# Properties predicted by machine learning for known or invented materials (not first-principles results)

With ML-DFT (r2SCAN), we obtain for Na2Ag2PuS4 (C2/m) a hole mass of 1.33 m_e.
With ML-DFT (r2SCAN), we obtain for Ba4TiN4 (P-1) a hole mass of 1.47 m_e.